Surrogate-model predictions

We ran ML-r2SCAN+rVV10 on the Gd2BiO2(103) [I4/mmm]/BaAg5(10-10) [P6/mmm] interface and found that its W_sep is 1.2 J m-2.
We ran ML-r2SCAN+rVV10 on the PdCoO2(0001) [R-3m]/TaO2(110) [P42/mnm] interface and found that its W_sep is 2.7 J m-2.